A fitted model's guesses for materials that may not exist:

ML-r2SCAN+rVV10 with HSE06 band edges predicts that ML PbI2 on a Hf(0001) electrode (remark: this method failed a lab check) has a φBn of 1.18 eV. ML-r2SCAN+rVV10 with HSE06 band edges gives ML HfS2 on a NiSi2(110) electrode (remark: this method failed a lab check) a φBn of 0.32 eV.